GdB$_{6}$ in contact with AlGaSb$_{2}$(001) was studied in ML-r²SCAN with HSE06 band edges (remark: this method failed a lab check; 4f levels left out), where its n-type barrier height equals 0.40 eV.
Mg migration by the vacancy mechanism in Mg3SiSn2P6 (Pna21) (charge: 2, path: the easiest) was studied in ML-HSE06 on a learned potential's paths, where its E$_{mig}$ equals 0.86 eV.
amorphous tin silicon zinc germanium oxide (Sn$_{0.57}$Si$_{0.3}$Zn$_{0.08}$Ge$_{0.05}$O$_{1.92}$) was studied in ML-r²SCAN+rVV10 (remark: a learned potential made the glass), where its formation energy per atom (E$_{form}$) equals -2.05 eV/atom.
a monoclinic Ni$_{5}$Ge$_{3}$(100)/cubic FeS$_{2}$(100) stack was studied in ML-r²SCAN+rVV10 (remark: this method failed a lab check), where its work of interfacial separation equals 2.05 J/m².
Within ML-r2SCAN meta-GGA, Co-B-Fe metallic glass (33 at.% B and 30 at.% Fe, balance Co) (remark: a learned potential made the glass; the modulus is about 15% above a fully relaxed glass's) is found to have a Young's modulus E of 211 GPa.
ordered K$_{2}$NaI$_{0.5}$Br$_{0.5}$O (No. 58) was studied in ML-r2SCAN meta-GGA, where its incompressibility equals 21.7 GPa.
Within ML-r²SCAN+rVV10, Ni(001) on Al2SiO5(101) (andalusite structure) (remark: this method failed a lab check) is found to have a work of separation (WoS) of 1.14 J/m².
LaSi2 on InAlP2(001) was studied in ML-r²SCAN with HSE06 band edges (remark: this method failed a lab check), where its n-type barrier height equals 0.99 eV.
Pd(111) on CaO(001) (rock salt structure) was studied in ML-r²SCAN+rVV10 with HSE06 band edges, where its n-type barrier height equals 3.23 eV.
amorphous Fe81B9Ta10 was studied in ML-r2SCAN meta-GGA (remark: a learned potential made the glass), where its gravimetric density equals 8.95 g/cm³.
Sr3Ir on amorphous SiO2 was studied in ML-r2SCAN meta-GGA (remark: a learned potential made the glass; this method failed a lab check), where its effective work function (EWF) equals 2.86 eV.
a-S-Ge-Sb (41 at.% Ge and 17 at.% Sb, balance S) was studied in ML-r²SCAN with HSE06's shift (remark: a learned potential made the glass; this method failed a lab check), where its estimated Tauc optical gap equals 0.65 eV.
Within ML-r²SCAN+rVV10, the (0001) surface of Sr8ZrGe4Pt3S20 (R3m) is found to have an IP of 5.08 eV.
Within an ML model of a dielectric-dependent hybrid + spin-orbit coupling, SrSn0.75Ge0.25O3/KTaO3 on KNbO3(001) (remark: this method failed a lab check) is found to have a VBM of SrSn$_{0.75}$Ge$_{0.25}$O$_{3}$ relative to KTaO$_{3}$ of -0.21 eV.
RhSr$_{4}$S$_{8}$ (No. 166) was studied in ML-r2SCAN meta-GGA, where its Drude plasma frequency equals 1.33 eV.
Within ML-r²SCAN+rVV10, amorphous aluminum hafnium silicon oxide (Al$_{0.59}$Hf$_{0.24}$Si$_{0.17}$O$_{1.705}$) (remark: a learned potential made the glass) is found to have a formation energy per atom (E$_{form}$) of -3.29 eV/atom.